{"compound": "Hf (0001) deposited on rutile-type IrO2 (101)", "method": "ML-r2SCAN+rVV10", "remark": "this method failed a lab check", "work of separation [J/m²]": 6.11}
{"compound": "GaAs/InxAl1−xAs (x = 0.3125), strained to In0.1875Ga0.8125Sb (001)", "method": "ML-HSE06 + SOC", "remark": "this method failed a lab check", "hole barrier from the first layer into the second [eV]": 0.44}
{"compound": "Fm-3m PtIn2(110) on F-43m CdTe(110)", "method": "ML-r2SCAN+rVV10 with HSE06 band edges", "remark": "this method failed a lab check", "electron barrier [eV]": 0.33}
{"compound": "tetragonal F6MgMn2", "space_group": "P4_2/mnm", "system": "T = 300 K", "method": "ML-r2SCAN+U", "isotopically pure lattice thermal conductivity [W/(m K)]": 7.0}
{"compound": "tetragonal AgGePd3", "space_group": "P4/nmm", "method": "ML-r2SCAN meta-GGA", "phonon-limited resistivity at 300 K [μΩ cm]": 8.6}
{"compound": "monoclinic Br5IRb6", "space_group": "C2/m", "method": "ML-r2SCAN+rVV10", "mean electron mass [m_e]": 0.37}
{"compound": "F-43m CuI(110) on P42/mnm SnO2(100)", "method": "ML-r2SCAN+rVV10 with HSE06 band edges", "valence offset (film less substrate) [eV]": 2.88}
{"compound": "hexagonal AlMgS7Sc3", "space_group": "P6_3", "method": "ML-r2SCAN and HSE06", "electronic permittivity": 6.11}
{"compound": "Tl2Mn3S4", "space_group": "Ibam", "system": "(100) surface", "method": "ML-r2SCAN meta-GGA", "surface energy [J/m2]": 0.35}
{"compound": "orthorhombic Na2Al2Sn3O10·2H2O", "space_group": "Fdd2", "method": "ML-r2SCAN meta-GGA", "remark": "without LO-TO splitting", "top optical phonon [cm-1]": 3592}
{"compound": "orthorhombic FrHO8P2Zn2", "space_group": "Cmce", "method": "ML-r2SCAN meta-GGA", "mean electron mass [m_e]": 0.48}
{"compound": "orthorhombic B", "space_group": "Cmmm", "system": "migration of the B vacancy, path: the easiest", "method": "ML-r2SCAN+rVV10 on a learned potential's paths", "migration barrier [eV]": 1.56}
{"compound": "amorphous Ta70Zn22Y8 oxynitride with 48% N", "method": "ML-r2SCAN with HSE06's shift", "remark": "a learned potential made the glass; this method failed a lab check", "predicted Tauc gap [eV]": 3.23}
{"compound": "monoclinic HgK2O4Pb", "space_group": "P2_1/m", "method": "ML-HSE06 hybrid DFT", "predicted band gap [eV]": 1.81}
{"compound": "orthorhombic LaPt4Sc7Si12", "space_group": "Fmmm", "method": "ML-r2SCAN meta-GGA", "predicted band gap [eV]": 0.00}
{"compound": "hexagonal In3Pd2Sc3 (10-11) surface", "space_group": "P-62m", "method": "an ML model of the study of adsorption in HSE06 (starting from r2SCAN+rVV10's structures)", "adsorption energy of CO by HSE06 [eV]": -1.55}